Surrogate-model predictions for known or invented materials (not calculations).

[ML-r2SCAN meta-GGA] CaBiF5 (P21/c): static dielectric constant = 13
[ML-r2SCAN+U and HSE06] rhombohedral B6 Fe1 O18 Sc1 Sr6 (R-3, #148): static dielectric constant = 11
[ML-r2SCAN+rVV10 and PBEsol] tetragonal K1 Te4 Y1 (I-42m, #121): static dielectric constant = 16
[ML-r2SCAN and HSE06] monoclinic Bi1 F1 O4 W1 (P2_1/c, #14): static dielectric constant = 28